Estimates from a network trained on simulations:

[ML-r2SCAN] Y3Ga3Cr2O12 (Ia-3d): distance to the next conduction band = 0.07 eV
[ML-r²SCAN+rVV10] amorphous Si67Te33 oxide (remark: a learned potential made the glass): mean coordination of the cations = 4.01
[ML-r2SCAN] In2Ni4Co (C2/m): reflectance (633 nm) = 61.2 %
[ML-r2SCAN] Zr10ZnCr5S2 (P2): universal anisotropy index = 0.164
[ML-r2SCAN] Hf12Nb4As3N14 (Immm): cohesive energy = 7.02 eV/atom
[ML-r2SCAN] Y4PS3 (I4/mmm): lowest plasmon = 2.2 eV
[ML-r2SCAN] Sr3Ag5 (P4/mmm): highest plasma frequency = 4.58 eV
[ML-r2SCAN] Ba3BiRhO6 (R-3c): reflectance below the gap = 0.163
[ML-r2SCAN] Lu2Sc2In (Cmmm): Young's modulus = 89 GPa
[ML-r²SCAN+U and HSE06] Mg11Mn2O13 (Immm): elastic constant (C12) = 97 GPa
[ML-r²SCAN+rVV10] FrNbTe3 (P6_3mc): reflectance (450 nm) = 28.5 %
[ML-r2SCAN] CrZr3Ta2 (Cmmm): rms Fermi velocity = 3.13 ×10⁵ m/s
[ML-r2SCAN] PCo2Al8 (Immm): log moment slope with log volume = 3.79
[ML-r²SCAN + SOC] Al5As3Se3 (Pmm2): conduction spin splitting = 0.1 meV
[ML-r²SCAN+rVV10] YPtSb (110)/CdP2 (100): interface dipole = -0.08 eV
[ML-r²SCAN shifted to the HSE06 gap] Na2W3S4 (R-3): birefringence at long wavelengths = 0.165
[ML-r²SCAN+rVV10] amorphous Se24Ge13Si63 (remark: a learned potential made the glass): mean bond length = 2.369 Å
[ML-r2SCAN] Hg(OH)F (P212121): hydrostatic bulk modulus = 45 GPa
[ML-r2SCAN] MnZnP3O9 (P212121): longitudinal sound speed = 6.40 km/s
[ML-r2SCAN] AlCoPt2 (I4/mmm): colour CIELAB (L*) = 79.2
[ML-r²SCAN shifted to the HSE06 gap] NaAmW2O8 (I-4): refractive index at 589 nm (along c) = 1.95
[ML-r²SCAN+U] EuLiO2 (C2/m): highest phonon frequency = 655 cm-1
[ML-r²SCAN+U] Y2Cu(SO4)2(TeO3)2 (P-1), T/K = 300: tunnelling percent of conductivity = 14.0
[ML-r2SCAN] TiAgB (P63/mmc): lowest plasmon = 13.4 eV
[ML-r2SCAN] Ca6Zr2Al4CrN4 (Pbam): longitudinal sound speed = 6.86 km/s
[ML-r2SCAN] Nb3Zr2 (Pnna): elastic constant (C13) = 103 GPa
[ML-r²SCAN+U] RbAcVO4 (Imma): hole density of states mass = 9.7 m_e
[ML-r2SCAN] ScAgIn3 (Cm): resistivity times mean free path along best axis = 16.3 ×10⁻¹⁶ Ω m²
[ML-r²SCAN+U] Na4IrSbO6 (R-3c): lead of parallel spins over the best other order = -5 meV per magnetic atom
[ML-r2SCAN] Sr3MgZn7 (Cmcm): interband ε2 (0.5 eV) = 107
[ML-r²SCAN + SOC] Ba7GeTa16O48 (P31m): conduction spin splitting = 3.8 meV
[ML-r²SCAN+U shifted to the HSE06 gap] Na3Y2PbO6 (C2/m): onset of direct absorption at 10 per μm = 2.04 eV